Estimated by a model fitted to DFT

1. α-quartz silicon dioxide in P3221, No. 154, pair made of the K interstitial and Te at the O position (K(i)–Te(O)): estimated HSE (remark: shallow levels aren't counted) ε(1+/1-) − Ev 6.06 eV